Rough figures, taken from calculations and perturbed at random.

Approximate r²SCAN+rVV10 predicts the work of separation for P63/mmc Cd(0001) on P312 SrGeTeO6(0001) (remark: this method failed a lab check: work of separation) to be about 0.77 J/m².
For Ag(001) on B-ended MoB2(0001) (rhombohedral MoB2 structure), the work of separation at the approximate r²SCAN+rVV10 level of theory is about 2.37 J/m².
Approximate r²SCAN+rVV10 predicts the work of separation for the antiperovskite Ti$_3$InN (100)/rutile IrO$_2$ (110) interface to be about 4.54 J/m².
For Im-3m Ta(110) on F-43m NiMnSb(110), the approximate r²SCAN+rVV10 work of separation is about 3.1 J/m².
If approximate r²SCAN+rVV10 is used for the orthorhombic Pd$_7$Se$_4$ (100)/orthorhombic Ta$_3$N$_5$ (110) interface (remark: this method failed a lab check: work of separation), the resulting work of separation is about 1.73 J/m².
In approximate r²SCAN+rVV10, the work of separation associated with the interface between CuPd (110) and Pd-terminated PdCoO$_2$ (0001) is about 4.17 J/m².
As for the orthorhombic LaYO$_3$ (100)/orthorhombic Zn$_2$SnO$_4$ (010) [spinel (110)] interface, the work of separation with approximate r²SCAN+rVV10 comes out at about 2.06 J/m².
In this work, the work of separation for the cubic LaN (100)/cubic C (100) interface at the approximate r²SCAN+rVV10 level is about 2.95 J/m².
The work of separation that approximate r²SCAN+rVV10 assigns to the interface between Au (111) and LaGaO$_3$ (010) (remark: this method failed a lab check: a work of adhesion's change between two substrates) is 1.37 J/m².
The work of separation that approximate r²SCAN+rVV10 assigns to W(110) on TiC(001) (rock salt structure) is about 4.27 J/m².
